Formula  Space group  Case  Theory  Lattice thermal conductivity κ<sub>l</sub> in the absence of isotopic disorder [W/mK]
KAlTa2O7  P-1  at 300 K  ML-r²SCAN  2.89